Surrogate-model predictions

Fm3̄m Co₂MnAl(100) on top of P4̄m2 InGaAs₂(100) [zincblende (110)] was studied in ML-r2SCAN+rVV10 (remark: this method failed a lab check: work of separation), where its work of separation equals 2.3 J/m².
Within ML-r2SCAN+rVV10, Cd(0001) on top of baddeleyite-structured HfO₂(111) (remark: this method failed a lab check: a work of adhesion's change between two substrates) is found to have a work of separation of 0.5 J/m².
P6₃/mmc AlTi₄N₃(0001) on top of C2/m Zn₂V₂O₇(021) was studied in ML-r2SCAN+rVV10 (remark: this method failed a lab check: work of separation), where its work of separation equals 4.2 J/m².
Within ML-r2SCAN+rVV10, Pbcn AlTaO₄(001) on top of I4₁/a SrZnF₄(101) is found to have a work of separation of 1.2 J/m².
Ag(111) on top of CaTiO₃(001) was studied in ML-r2SCAN+rVV10 (remark: this method failed a lab check: a work of adhesion's change between two substrates), where its work of separation equals 0.7 J/m².
Pm3̄m Cu₃Au(100) on top of Fm3̄m PbSe(110) was studied in ML-r2SCAN+rVV10 (remark: this method failed a lab check: work of separation), where its work of separation equals 1.4 J/m².
P2₁3 CoSi(110) on top of Fm3̄m ErSb(100) was studied in ML-r2SCAN+rVV10, where its work of separation equals 1.6 J/m².
Fm3̄m YN(100) on top of P6₃mc AlN(101̄0) was studied in ML-r2SCAN+rVV10, where its work of separation equals 1.7 J/m².
Ta(110) on top of W-ended WC(0001) was studied in ML-r2SCAN+rVV10 (remark: this method has passed no lab check, and failed one on pairs that react), where its work of separation equals 5.6 J/m².
Within ML-r2SCAN+rVV10, Pm3̄m Ba₃SnO(110) on top of Pnma ZrPtGe(100) is found to have a work of separation of 2 J/m².
Within ML-r2SCAN+rVV10, P6̄2m Pd₂Ge(101̄0) on top of I4/m Ti₅Se₄(100) is found to have a work of separation of 1.3 J/m².
Within ML-r2SCAN+rVV10, Pbca PdS₂(001) on top of F4̄3m ZnS(110) is found to have a work of separation of 0.3 J/m².